Learned estimates of DFT results for materials that may not exist (not first-principles results).

Q: What does ML-r2SCAN+U give for Bi2CrVO8 (space group I-4)?
A: The net magnetization is 0.091 T.

Task: estimate the ML-r2SCAN + SOC result for BrTeCl (space group Pnma).
Answer: energy separation of the spin-split conduction bands 0.0 meV